Values estimated by a neural network for possibly hypothetical materials.

Calculations on As–Te–Se glass (51 at.% As, 44 at.% Te and 5 at.% Se) with an ML model of a learned potential yield a volumetric mass density of 5.21 g/cm³.
Calculations on strontium silicon aluminum oxide glass (Al/(Sr+Si+Al) = 0.16, Si/(Sr+Si+Al) = 0.15) with an ML model of a learned potential yield a volumetric mass density of 4.00 g/cm³.